Predictions of a model fitted to DFT for known or invented materials (not first-principles results).

## Na5Sr2Sb3As6W6O42 (space group C2/c)
ML-r2SCAN+rVV10 results
mass per unit volume: 5.7 g cm⁻³

## KCaF3 (space group Pm-3m)
ML-r²SCAN results
estimated V(dE_g/dV): -4.5 eV

## Mg2NbN3 (space group C2/c)
ML-r2SCAN shifted to the HSE06 gap results
Abbe value: 12

## Sm4Y16In5S15 (space group P4/mmm)
ML-r²SCAN results
figure of merit ρ_0λ: 34 ×10⁻¹⁶ Ω m²